triclinic Sc3Mn3Zn15Co7Rh2 (P1, no. 1) was studied in ML-DFT-r2SCAN, where its unscreened plasma frequency equals 2.38 eV. amorphous tin-tellurium-sulfur (42 at.% Sn, 41 at.% Te and 17 at.% S) was studied in ML-r2SCAN+rVV10 (remark: a learned potential made the glass), where its per-atom formation energy equals -0.15 eV/atom. a tetragonal LaCo2Ga2(1 0 5) slab (I4/mmm, no. 139) was studied in ML-DFT-r2SCAN, where its vacuum work function equals 3.45 eV. Within ML-DFT-r2SCAN, orthorhombic Ga2S3 (Pnma, no. 62) is found to have a bulk modulus K of 30.7 GPa.